The numbers that follow are not calculations or measurements: all are machine-learned estimates of what the specified method would give. Some random noise has been added.

Question: For the complex formed when the copper interstitial joins a single CV defect in diamond cubic Si (Fd-3m) (remark: all defects neutral), what is the stepwise interstitial binding energy in surrogate HSE06? Answer: about 4.04 eV.
For the segregation energy per atom (most stable interface position minus a position inside the semiconductor) for a single sodium interstitial in the interfacial region of Zr2Ag/Si(100) (remark: an idealized interface), the surrogate r²SCAN value is -1.9 eV.
The predicted relaxed separation energy per unit area for a layer of Cr(110) on a substrate of Ta-terminated tungsten carbide-structured TaN(10-12) with sulfur at an areal density of 5.8 nm^-2 sandwiched between them (remark: not checked against measurements), using surrogate r²SCAN, is about 3.0 J/m2.
Here the binding energy (positive if they attract) (between neutral defects) for a palladium-on-magnesium substitution complexed with a manganese interstitial in B1 MgO is given by surrogate HSE06 as 4.39 eV.
Here the binding energy (positive if they attract) (between neutral defects) for a nitrogen–hafnium defect pair (N_Ge–Hf_i) in Ge is given by surrogate HSE06 as 2.8 eV.
